amorphous Ti-doped ZrO2 (8 cation % Ti) / ML-r2SCAN+rVV10 (remark: a learned potential made the glass) / Young's modulus 140 GPa
amorphous Al-Ge-Se (19 at.% Ge and 16 at.% Se, balance Al) / ML-r2SCAN+rVV10 (remark: a learned potential made the glass) / Young's modulus 76 GPa
amorphous Hf-W-O (cation ratio Hf:W = 90:10) / ML-r2SCAN+rVV10 (remark: a learned potential made the glass) / Young's modulus 129 GPa
amorphous Te-S-Si-Ge (41 at.% S, 5 at.% Si and 4 at.% Ge, balance Te) / ML-r2SCAN+rVV10 (remark: a learned potential made the glass) / Young's modulus 17 GPa
amorphous Ge24Si7Se69 / ML-r2SCAN+rVV10 (remark: a learned potential made the glass) / Young's modulus 14 GPa
amorphous W-Cu (33 at.% Cu, balance W) / ML-r2SCAN (remark: a learned potential made the glass; the modulus is about 15% above a fully relaxed glass's) / Young's modulus 182 GPa
amorphous silicon gallium lithium oxide (Si0.49Ga0.31Li0.2O1.545) / ML-r2SCAN+rVV10 (remark: a learned potential made the glass) / Young's modulus 71 GPa
amorphous tin boron indium oxide (Sn0.6B0.26In0.14O1.8) / ML-r2SCAN+rVV10 (remark: a learned potential made the glass) / Young's modulus 111 GPa
amorphous Sr57La43 oxide / ML-r2SCAN+rVV10 (remark: a learned potential made the glass) / Young's modulus 58 GPa
amorphous Hf-B-Co (39 at.% B and 21 at.% Co, balance Hf) / ML-r2SCAN (remark: a learned potential made the glass; the modulus is about 15% above a fully relaxed glass's) / Young's modulus 187 GPa
amorphous Se-Ge-Te-S (23 at.% Ge, 17 at.% Te and 13 at.% S, balance Se) / ML-r2SCAN+rVV10 (remark: a learned potential made the glass) / Young's modulus 15 GPa
amorphous Ge38.6O30.1N31.3 / ML-r2SCAN+rVV10 (remark: a learned potential made the glass) / Young's modulus 99 GPa
amorphous La46Bi22Zr16Te16 oxide / ML-r2SCAN+rVV10 (remark: a learned potential made the glass) / Young's modulus 63 GPa
amorphous Fe-P-Co (16 at.% P and 11 at.% Co, balance Fe) / ML-r2SCAN (remark: a learned potential made the glass; the modulus is about 15% above a fully relaxed glass's) / Young's modulus 149 GPa
amorphous silicon zirconium boron oxide (Si0.75Zr0.19B0.06O1.97) / ML-r2SCAN+rVV10 (remark: a learned potential made the glass) / Young's modulus 63 GPa
amorphous gallium silicon zinc tungsten oxide (Ga0.41Si0.26Zn0.18W0.15O1.765) / ML-r2SCAN+rVV10 (remark: a learned potential made the glass) / Young's modulus 66 GPa